Within ML-r2SCAN+rVV10, Fr2SnTeS2 in C2/m is found to have a bulk modulus of 13.9 GPa.